Surrogate-model predictions

Formula & Theory & Work of separation [J/m²] \\
\hline
orthorhombic AuSn$_{4}$(001) with a rhombohedral PtTe(0001) overlayer & ML-predicted r²SCAN+rVV10 & 0.66 \\